These calculated values have been blurred a little, so none is exact.

In this work, the electron barrier for the WN(10-12)/ZnAl2Se4(100) interface (remark: this method failed a lab check: a barrier's change between two metals on one substrate) at the approximate r²SCAN+rVV10 with HSE06 band edges level is about 1.48 eV.
The electron barrier for RhTe2/GaN(0001) (remark: this method failed its lab check), according to approximate r²SCAN with HSE06 band edges, is about 0.4 eV.
The predicted electron barrier for the PrCd(111)/SrIn2P2(0001) interface (remark: this method failed a lab check: a barrier's change between two metals on one substrate; 4f levels left out), using approximate r²SCAN+rVV10 with HSE06 band edges, is about 1.0 eV.
For the electron barrier of YSe/BAs(001) (remark: this method failed its lab check), approximate r²SCAN with HSE06 band edges yields about 1.60 eV.
In this work, the electron barrier for the ScNi2(100)/SiO2(001) [I-42d] interface (remark: this method failed a lab check: a barrier's change between two metals on one substrate) at the approximate r²SCAN+rVV10 with HSE06 band edges level is 2.0 eV.
With approximate r²SCAN+rVV10 with HSE06 band edges, the electron barrier for the Rh(111)–single-layer InSe interface (remark: this method failed a lab check: a barrier's change between two contacts, against spectra) is 0.06 eV.
If approximate r²SCAN+rVV10 with HSE06 band edges is used for the Ni5Ge3(100)/Ba2SnO4(001) interface (remark: this method failed a lab check: a barrier's change between two metals on one substrate), the resulting electron barrier is 1.6 eV.
Entry for YZn/6H-SiC(0001) (remark: this method failed its lab check): approximate r²SCAN with HSE06 band edges electron barrier = about 0.35 eV.
For the electron barrier for Pt(001) on Li2O(111) (antifluorite structure), the approximate r²SCAN+rVV10 with HSE06 band edges value is 4.9 eV.
Approximate r²SCAN+rVV10 with HSE06 band edges puts the electron barrier for the Pd(100)–single-layer antimonene interface (remark: this method failed a lab check: a barrier's change between two contacts, against spectra) at about 1.07 eV.
The approximate r²SCAN+rVV10 with HSE06 band edges functional places the electron barrier for the monoclinic MoTe2(001)/BaSnF6(11-20) interface (remark: this method failed a lab check: a barrier's change between two metals on one substrate) at about 1.9 eV.
